Machine-learning estimates (not simulated directly)

rhombohedral AgBi(WO4)2 (R-3, No. 148)
functional: ML-r²SCAN + SOC
conduction-band spin splitting Δc: 0 meV

InS (P63/mmc)
functional: ML-r²SCAN + SOC
conduction-band spin splitting Δc: 0 meV

RbLiHfO3 (Cmcm)
functional: ML-r²SCAN + SOC
conduction-band spin splitting Δc: 0 meV

C6H11Ru2S4P (C2221)
functional: ML-r²SCAN + SOC
conduction-band spin splitting Δc: 0 meV

triclinic Ca6Y2Cu5Cl6O11 (P-1, No. 2)
functional: ML-r²SCAN + SOC
conduction-band spin splitting Δc: 0 meV

monoclinic FrAg(NO3)2 (P2_1/c, No. 14)
functional: ML-r²SCAN + SOC
conduction-band spin splitting Δc: 0 meV

triclinic C16H14N2O4Zn (P-1, No. 2)
functional: ML-r²SCAN + SOC
conduction-band spin splitting Δc: 0 meV

triclinic CH6CaCl2O10Ta2 (P-1, No. 2)
functional: ML-r²SCAN + SOC
conduction-band spin splitting Δc: 0 meV

ZrSe3 (P21/m)
functional: ML-r²SCAN + SOC
conduction-band spin splitting Δc: 0 meV

monoclinic RbCsBaCl4 (P2_1/m, No. 11)
functional: ML-r²SCAN + SOC
conduction-band spin splitting Δc: 0 meV

cubic CsMgPO4·6H2O
functional: ML-r²SCAN + SOC
conduction-band spin splitting Δc: 0 meV

cubic Rb2PtF6 (rubidium hexafluoroplatinate(IV)) (Fm-3m, No. 225)
functional: ML-r²SCAN + SOC
conduction-band spin splitting Δc: 0 meV

rhombohedral K2HgZn2F8 (R-3m, No. 166)
functional: ML-r²SCAN + SOC
conduction-band spin splitting Δc: 0 meV

rhombohedral Cs2TlAl3F12 (R-3m, No. 166)
functional: ML-r²SCAN + SOC
conduction-band spin splitting Δc: 0 meV

orthorhombic Mg2I3Br (Pmm2, No. 25)
functional: ML-r²SCAN + SOC
conduction-band spin splitting Δc: 0 meV

Sr2RuOF6 (Cc)
functional: ML-r²SCAN + SOC
conduction-band spin splitting Δc: 1 meV

rhombohedral CaCd3Br8 (R-3m, No. 166)
functional: ML-r²SCAN + SOC
conduction-band spin splitting Δc: 0 meV

rhombohedral Cs5K2BeCl13 (R-3c, No. 167)
functional: ML-r²SCAN + SOC
conduction-band spin splitting Δc: 0 meV

monoclinic ZnInHfN3 (P2_1, No. 4)
functional: ML-r²SCAN + SOC
conduction-band spin splitting Δc: 0 meV

Rh3AsO7 (R3m)
functional: ML-r²SCAN + SOC
conduction-band spin splitting Δc: 1 meV

monoclinic Ca2Mg(CO3)3 (Cc, No. 9)
functional: ML-r²SCAN + SOC
conduction-band spin splitting Δc: 0 meV

hexagonal BaMgOSe (P6_3mc, No. 186)
functional: ML-r²SCAN + SOC
conduction-band spin splitting Δc: 0 meV

monoclinic AcBiTe5S3O19 (P2/c, No. 13)
functional: ML-r²SCAN + SOC
conduction-band spin splitting Δc: 0 meV

LiPd2Se3 (R-3m)
functional: ML-r²SCAN + SOC
conduction-band spin splitting Δc: 0 meV